All values below are estimates from a machine-learned model of what the named method would give, not calculations or measurements. Some random noise has been added.

In this work, the pair dissociation energy (energy needed to split the neutral pair into isolated neutral defects) for Se on the O sublattice adjacent to the Pd_i defect in polar orthorhombic HfO2 at the surrogate HSE06 level is about 0.49 eV.
Modelling Fe substituting for B and the Li interstitial on neighbouring sites in BN (P63/mmc) with surrogate HSE06, one finds that the neutral-state binding energy is about 2.4 eV.
Modelling a complex of H at an interstitial site and a single Li atom replacing In at nearest-neighbour separation in bixbyite In2O3 with surrogate HSE06, one finds that the binding energy (neutral pair relative to its separate neutral parts, positive if bound) is 3.17 eV.
The surrogate HSE06 result for the pairwise binding energy of the nearest-neighbour configuration of a vacant Zn site and an extra Li atom between lattice sites in ZnSe (F-43m) (remark: all defects neutral) is about 3.51 eV.
Property: defect-pair binding energy (all species neutral, positive for attraction); system: the 1NN complex of a single Ni interstitial with an extra Hf atom between lattice sites in BAs; surrogate HSE06 value: about 1.1 eV.
The table lists the surrogate HSE06 defect binding energy (pair and separate parts all uncharged, positive means bound) for a complex of Se on the P sublattice and one Si atom in place of a host P atom at nearest-neighbour separation in zinc-blende InP as 1.17 eV.
What does surrogate HSE06 give for the pairwise binding energy of a vacancy left by a missing O atom and Br occupying one O site on neighbouring sites in La2O3 (P-3m1) (remark: all defects neutral)? 0.1 eV.
As for a pair of adjacent defects in TiO2 (P42/mnm) comprising one Na atom in place of a host Ti atom and Zn at a site normally held by Ti, the neutral-state binding energy with surrogate HSE06 comes out at about -1.6 eV.
The surrogate HSE06 data give the pair binding energy (neutral charge states, negative if unbound) for a vacancy on the N sublattice as a nearest neighbour of W substituting for B in bulk hexagonal BN as 3.6 eV.
The surrogate HSE06 pair binding energy for a defect pair in Hf0.5Zr0.5O2 in hafnia's polar orthorhombic form, with Hf and Zr in alternate (001) planes with the H_O substitutional defect next to an interstitial Pt atom (remark: all defects neutral) is 4.8 eV.
With exchange and correlation described by surrogate HSE06, the defect-pair binding energy for the first-neighbour pair formed by Se substituting for O and interstitial Ni in bixbyite Y2O3 (remark: all defects neutral) is 0.2 eV.
What does surrogate HSE06 give for the neutral binding energy (referenced to the two isolated neutral defects, positive if pairing is favoured) of one F atom in an interstitial position as a nearest neighbour of Au on the Cd sublattice in zinc-blende CdTe? 0.67 eV.
For the defect-defect binding energy of the nearest-neighbour configuration of Ti occupying one Ce site and the Cl interstitial in fluorite CeO2 (remark: all defects neutral), surrogate HSE06 yields 3.5 eV.
